Estimates for ideal, clean interfaces

Pb(001) on BaF2(111) (fluorite structure)
functional: ML-r²SCAN+rVV10
remark: this method failed a lab check: a work of adhesion's change between two substrates
work of separation W_sep: 0.26 J m⁻²

LaPb₃(111)/NbAs₂(10-1)
functional: ML-r²SCAN+rVV10
work of separation W_sep: 1.23 J m⁻²

I4/m Ti5Se4(100) on R3m NiS(02-21)
functional: ML-r²SCAN+rVV10
work of separation W_sep: 1.21 J m⁻²

RuAl(110) on V-ended SrVO3(001) (cubic perovskite structure)
functional: ML-r²SCAN+rVV10
remark: this method has passed no lab check, and failed one on pairs that react
work of separation W_sep: 1.92 J m⁻²

HfPdSn(100)/NaI(100)
functional: ML-r²SCAN+rVV10
work of separation W_sep: 0.96 J m⁻²

Zr₅Si₃(0001)/PtSb(10-11)
functional: ML-r²SCAN+rVV10
work of separation W_sep: 3.69 J m⁻²

ScPd₃(111)/SrZnO₂(001)
functional: ML-r²SCAN+rVV10
remark: this method failed a lab check: work of separation
work of separation W_sep: 1.87 J m⁻²

Mo₅Ge₃(100)/SiO₂(001) [P4₁2₁2]
functional: ML-r²SCAN+rVV10
remark: this method failed a lab check: work of separation
work of separation W_sep: 1.96 J m⁻²

Cu(001) deposited on tugarinovite-structured MoO₂(100)
functional: ML-r²SCAN+rVV10
remark: this method has passed no lab check, and failed one on pairs that react
work of separation W_sep: 1.59 J m⁻²

Ru₄Si₃(001)/TiAl₃(112)
functional: ML-r²SCAN+rVV10
work of separation W_sep: 3.79 J m⁻²

Ru₅Si₃(010)/AlGaN₂(010) [wurtzite (10-10)]
functional: ML-r²SCAN+rVV10
remark: this method failed a lab check: work of separation
work of separation W_sep: 2.33 J m⁻²

P-6m2 NbN(10-10) on Pm-3n Nb3Te(100)
functional: ML-r²SCAN+rVV10
work of separation W_sep: 2.95 J m⁻²

Cmcm CrB(111) on P-3m1 SrZn2As2(10-11)
functional: ML-r²SCAN+rVV10
remark: this method failed a lab check: work of separation
work of separation W_sep: 1.58 J m⁻²

Ba₂SnO₄(001)/MoSe₂(0001)
functional: ML-r²SCAN+rVV10
work of separation W_sep: 0.41 J m⁻²

Nb(100)/SrN₂O₆(100)
functional: ML-r²SCAN+rVV10
remark: this method failed a lab check: work of separation
work of separation W_sep: 4.72 J m⁻²

Ir(001) deposited on M′-fergusonite-structured YTaO₄(−111)
functional: ML-r²SCAN+rVV10
remark: this method failed a lab check: a work of adhesion's change between two substrates
work of separation W_sep: 1.38 J m⁻²

BaBiO₃(10-1)/Mg₂Si(110)
functional: ML-r²SCAN+rVV10
work of separation W_sep: 3.03 J m⁻²

RbLuS₂(0001)/LaOF(001)
functional: ML-r²SCAN+rVV10
work of separation W_sep: 0.23 J m⁻²

β-W(100)/Co₂B(110)
functional: ML-r²SCAN+rVV10
work of separation W_sep: 5.65 J m⁻²

I4/mmm WSi2(110) on P21/m Ir4Si5(001)
functional: ML-r²SCAN+rVV10
work of separation W_sep: 3.49 J m⁻²

PdSi(101)/TaB(001)
functional: ML-r²SCAN+rVV10
work of separation W_sep: 3.98 J m⁻²

I4/mmm NbPd3(101) on Fm-3m Xe(110)
functional: ML-r²SCAN+rVV10
remark: this method failed a lab check: work of separation
work of separation W_sep: 0.37 J m⁻²

Ag(111)/cubic GeTe(100)
functional: ML-r²SCAN+rVV10
remark: this method failed a lab check: work of separation
work of separation W_sep: 1.11 J m⁻²

YP(100)/Al₅C₃N(0001)
functional: ML-r²SCAN+rVV10
remark: this method failed a lab check: work of separation
work of separation W_sep: 0.84 J m⁻²